Estimates for ideal, clean interfaces

estimated r2SCAN+rVV10 gives P41212 Ti5Si4(001) on I41/amd Mo2N(001) a W_sep of 3.76 J m-2.